1L lead iodide contacted by rhodium ditelluride by ML-r²SCAN+rVV10 => unrelaxed work of separation W_sep 0.21 J/m^2
1L indium monoselenide contacted by zinc(0001) by ML-r²SCAN+rVV10 => unrelaxed work of separation W_sep 0.35 J/m^2
1L WSSe (Se side down) contacted by tin(100) by ML-r²SCAN+rVV10 => unrelaxed work of separation W_sep 0.39 J/m^2
1L tin diselenide contacted by gold(110) by ML-r²SCAN+rVV10 => unrelaxed work of separation W_sep 0.99 J/m^2
1L tungsten disulfide contacted by zirconium ditelluride by ML-r²SCAN+rVV10 => unrelaxed work of separation W_sep 0.27 J/m^2
1L gallium(II) sulfide contacted by aluminum(110) by ML-r²SCAN+rVV10 => unrelaxed work of separation W_sep 0.32 J/m^2
1L tin monosulfide contacted by nickel(110) by ML-r²SCAN+rVV10 => unrelaxed work of separation W_sep 3.32 J/m^2
1L gallium(II) sulfide contacted by vanadium disulfide by ML-r²SCAN+rVV10 => unrelaxed work of separation W_sep 0.26 J/m^2
1L phosphorene contacted by cobalt disilicide (111) by ML-r²SCAN+rVV10 => unrelaxed work of separation W_sep 1.28 J/m^2
monolayer PtSe2 on As(0001) by ML-r²SCAN+rVV10 => unrelaxed work of separation W_sep 0.29 J/m^2
1L phosphorene contacted by palladium(111) by ML-r²SCAN+rVV10 => unrelaxed work of separation W_sep 2.81 J/m^2
1L germanium monosulfide contacted by HfSiS by ML-r²SCAN+rVV10 => unrelaxed work of separation W_sep 0.32 J/m^2
1L tin selenide contacted by iridium(111) by ML-r²SCAN+rVV10 => unrelaxed work of separation W_sep 1.81 J/m^2
1L tin monoxide contacted by cobalt disilicide (110) by ML-r²SCAN+rVV10 => unrelaxed work of separation W_sep 1.43 J/m^2
1L zirconium nitride chloride contacted by graphite by ML-r²SCAN+rVV10 => unrelaxed work of separation W_sep 0.29 J/m^2
1L bismuth oxyiodide contacted by niobium disulfide by ML-r²SCAN+rVV10 => unrelaxed work of separation W_sep 0.25 J/m^2
1L WSSe (S side down) contacted by thallium(0001) by ML-r²SCAN+rVV10 => unrelaxed work of separation W_sep 0.45 J/m^2
1L tin selenide contacted by rhodium(100) by ML-r²SCAN+rVV10 => unrelaxed work of separation W_sep 3.11 J/m^2
1L bismuth telluride contacted by 1T-TaS2 by ML-r²SCAN+rVV10 => unrelaxed work of separation W_sep 0.28 J/m^2
1L tin monoxide contacted by vanadium disulfide by ML-r²SCAN+rVV10 => unrelaxed work of separation W_sep 0.26 J/m^2
1L palladium diselenide contacted by ruthenium(10-10) by ML-r²SCAN+rVV10 => unrelaxed work of separation W_sep 4.60 J/m^2
1L WSSe (S side down) contacted by zinc(0001) by ML-r²SCAN+rVV10 => unrelaxed work of separation W_sep 0.45 J/m^2
monolayer PdS2 on Ag(110) by ML-r²SCAN+rVV10 => unrelaxed work of separation W_sep 0.81 J/m^2
monolayer GaTe on Mg(10-10) by ML-r²SCAN+rVV10 => unrelaxed work of separation W_sep 0.32 J/m^2
1L zirconium disulfide contacted by cobalt disilicide (111) by ML-r²SCAN+rVV10 => unrelaxed work of separation W_sep 0.63 J/m^2
1L germanium monosulfide contacted by molybdenum(111) by ML-r²SCAN+rVV10 => unrelaxed work of separation W_sep 4.55 J/m^2
1L hafnium disulfide contacted by niobium diselenide by ML-r²SCAN+rVV10 => unrelaxed work of separation W_sep 0.26 J/m^2
1L zirconium nitride chloride contacted by platinum(111) by ML-r²SCAN+rVV10 => unrelaxed work of separation W_sep 0.40 J/m^2
monolayer ZrSe2 on Td-MoTe2 by ML-r²SCAN+rVV10 => unrelaxed work of separation W_sep 0.27 J/m^2
1L bismuth telluride contacted by titanium ditelluride by ML-r²SCAN+rVV10 => unrelaxed work of separation W_sep 0.25 J/m^2
1L antimony telluride contacted by molybdenum(110) by ML-r²SCAN+rVV10 => unrelaxed work of separation W_sep 2.92 J/m^2
1L indium monoselenide contacted by rhenium(10-10) by ML-r²SCAN+rVV10 => unrelaxed work of separation W_sep 4.04 J/m^2